Estimates from a network trained on simulations for real and hypothetical materials (not calculations):

[ML-r2SCAN+rVV10] AgMg(110)/Y2Si2O7(110) stack (remark: this method failed a lab check): separation work = 0.88 J/m^2
[ML-r2SCAN+rVV10] La(111) on HfSi(210) (FeB structure) (remark: this method failed a lab check): separation work = 2.48 J/m^2
[ML-r2SCAN+rVV10] Al(111) on ZrO2(210) (polar orthorhombic hafnia structure) (remark: this method failed a lab check): separation work = 1.19 J/m^2
[ML-r2SCAN+rVV10] Sn(100)/NbC(110) stack (remark: this method failed a lab check): separation work = 2.42 J/m^2
[ML-r2SCAN+rVV10] Au(001)/NbSi2(0001) stack (remark: this method failed a lab check): separation work = 2.83 J/m^2
[ML-r2SCAN+rVV10] Mo(110)/α-silicon nitride-type Si3N4(0001) stack (remark: this method failed a lab check): separation work = 3.06 J/m^2
[ML-r2SCAN+rVV10] Ag(001)/Co-ended CoSi(111) stack (remark: this method failed a lab check): separation work = 2.27 J/m^2
[ML-r2SCAN+rVV10] NiAl(110)/rutile-type TiO2(100) stack (remark: this method failed a lab check): separation work = 0.83 J/m^2
[ML-r2SCAN+rVV10] Pd(111)/TaN-ended ε-TaN-type TaN(11−21) stack (remark: this method failed a lab check): separation work = 3.58 J/m^2
[ML-r2SCAN+rVV10] CuPd(110)/polar orthorhombic hafnia-type HfO2(110) stack (remark: this method failed a lab check): separation work = 1.65 J/m^2
[ML-r2SCAN+rVV10] Pb(111)/B2O3(01−11) stack (remark: this method failed a lab check): separation work = 0.22 J/m^2
[ML-r2SCAN+rVV10] Cr(110) on Sr-ended SrHfO3(101) (orthorhombic perovskite structure) (remark: this method failed a lab check): separation work = 1.30 J/m^2
[ML-r2SCAN+rVV10] CuAu(101)/LiTaO3(10−10) stack (remark: this method failed a lab check): separation work = 0.80 J/m^2
[ML-r2SCAN+rVV10] Be(0001)/Li3PO4(110) stack (remark: this method failed a lab check): separation work = 0.39 J/m^2
[ML-r2SCAN+rVV10] Ta(110)/ZnF2(110) stack (remark: this method failed a lab check): separation work = 1.40 J/m^2
[ML-r2SCAN+rVV10] Sb(0001)/BaWO4(001) stack (remark: this method failed a lab check): separation work = 0.27 J/m^2
[ML-r2SCAN+rVV10] CuAu(101) on Sr-ended SrZrO3(010) (orthorhombic perovskite structure) (remark: this method failed a lab check): separation work = 0.90 J/m^2
[ML-r2SCAN+rVV10] NiAl(110) on NbO(110) (niobium monoxide structure) (remark: this method failed a lab check): separation work = 2.73 J/m^2
[ML-r2SCAN+rVV10] Ag(001)/Mo-ended Mo2B(001) stack (remark: this method failed a lab check): separation work = 3.03 J/m^2
[ML-r2SCAN+rVV10] Pb(111)/anatase-type TiO2(101) stack (remark: this method failed a lab check): separation work = 0.44 J/m^2
[ML-r2SCAN+rVV10] Na(110) on Al2O3(11−20) (corundum structure) (remark: this method failed a lab check): separation work = 0.78 J/m^2
[ML-r2SCAN+rVV10] Al(111)/B-ended MoB2(0001) stack (remark: this method failed a lab check): separation work = 2.67 J/m^2
[ML-r2SCAN+rVV10] Mg(0001)/Ta2C(01−11) stack (remark: this method failed a lab check): separation work = 2.28 J/m^2
[ML-r2SCAN+rVV10] Ca(001)/KCl(110) stack (remark: this method failed a lab check): separation work = 0.33 J/m^2
[ML-r2SCAN+rVV10] Ca(111)/VB(111) stack (remark: this method failed a lab check): separation work = 2.34 J/m^2
[ML-r2SCAN+rVV10] Cr(110) on NiSi(011) (MnP structure) (remark: this method failed a lab check): separation work = 3.73 J/m^2
[ML-r2SCAN+rVV10] Rh(111)/N-ended ε-TaN-type TaN(11−21) stack (remark: this method failed a lab check): separation work = 3.50 J/m^2
[ML-r2SCAN+rVV10] CuPd(110)/β-silicon nitride-type Si3N4(10−10) stack (remark: this method failed a lab check): separation work = 2.30 J/m^2
[ML-r2SCAN+rVV10] CoAl(110) on B-ended VB2(0001) (aluminium diboride structure) (remark: this method failed a lab check): separation work = 4.11 J/m^2
[ML-r2SCAN+rVV10] Pt(111)/RhSi(001) stack (remark: this method failed a lab check): separation work = 3.84 J/m^2
[ML-r2SCAN+rVV10] Cu3Au(111)/B2O3(01−11) stack (remark: this method failed a lab check): separation work = 0.34 J/m^2
[ML-r2SCAN+rVV10] Al(111)/Ta-ended Ta2AlC(0001) stack (remark: this method failed a lab check): separation work = 4.09 J/m^2